This document contains no calculations or measurements, only machine-learned estimates of what each named method would give. Some random noise has been added.

At the ML-estimated DFT (r2SCAN) level, the relaxed work of adhesion for a film of Tl(0001) on MoB₂(011̄2) (rhombohedral MoB₂ structure) with F at 4.6 atoms per nm² at the interface (remark: not checked against measurements) is 0.79 J/m2.
Method: ML-estimated hybrid DFT (HSE06); property: binding energy E$_{b}$ (neutral defects, isolated defects minus complex); structure: the nickel–calcium complex (Ni$_{\mathrm{i}}$–Ca$_{\mathrm{Al}}$) in theta-Al$_{2}$O$_{3}$; value: 4.54 eV.
ML-estimated DFT (r2SCAN) predicts the best-site segregation energy (interface minus semiconductor interior) for an extra S atom between lattice sites at the interface between amorphous HfO₂ and Si₃Ge(001) (remark: an idealized interface; a learned potential made the glass) to be -1.66 eV.
For Cl on Ge's site next to interstitial Li in diamond-cubic Ge (Fd-3m), we find the ML-estimated hybrid DFT (HSE06) binding energy Eb for neutral defects (energy released on pairing) to be 1.3 eV.
Modelling the Cr(110)/Pd₂Si(112̄1) (Fe2P structure) interface after the addition of F at an areal density of 9.4 nm^-2 (remark: not checked against measurements) with ML-estimated DFT (r2SCAN), one finds that the work of adhesion (energy per area to part the interface into relaxed surfaces, leaving the impurity where the energy is lower) is 0.5 J/m2.
We consider an interstitial H atom at the interface of Ta (bcc) on Si(110) (remark: an idealized interface), for which the ML-estimated DFT (r2SCAN) best-site segregation energy (interface minus semiconductor interior) is about -1.6 eV.
The table lists the ML-estimated hybrid DFT (HSE06) overall binding energy for a vacancy with one S and two Bi on neighbouring lattice sites in diamond-cubic Ge (remark: all defects neutral) as about 5.73 eV.
The value we adopt for the ML-estimated DFT (r2SCAN) dopant segregation energy (positive if the dopant prefers the semiconductor interior to every interface site) of substitutional Al at an interface site in the ZrGe₂/SiGe(100) stack (remark: an idealized interface) is -1.1 eV.
The ML-estimated hybrid DFT (HSE06) value of the E_bind (neutral defects, positive = bound) for a vacancy–tungsten defect pair (VGa–WZn) in InGaZnO4 (P2/m, long-range-ordered alloy) is about 5.8 eV.
For reference, the ML-estimated hybrid DFT (HSE06) binding energy of the complex (neutral defects, energy released on pairing) for a P-on-N substitution adjacent to a C-on-B substitution (P<sub>N</sub>–C<sub>B</sub>) in boron nitride (BN) (#216) is 1.7 eV.
Method: ML-estimated DFT (r2SCAN); property: interface segregation energy; structure: CaSi on SiGe(100) with substitutional In on the Si site at the interface (remark: an idealized interface); value: -0.7 eV.
Result for substitutional Zn at the junction of amorphous SiO₂ and Si(100) (remark: an idealized interface; a learned potential made the glass), ML-estimated DFT (r2SCAN) level, dopant segregation energy: about -0.3 eV.
The ML-estimated DFT (r2SCAN) value of the relaxed adhesion energy (work per area to split the interface, minimized over which surface keeps the impurity) for Ga(010) bonded to ThO₂(110) (fluorite structure) with 0.58 ML of Mg in between (remark: not checked against measurements) is 1.11 J/m2.
As for the Ru(0001)/LaAlO₃(101̄4) (rhombohedral perovskite structure) boundary decorated with H at an areal density of 9.9 nm^-2 (remark: this method failed a lab check: a work of adhesion's change between two substrates), the relaxed interfacial work of separation with ML-estimated r²SCAN+rVV10 comes out at 1.13 J/m2.
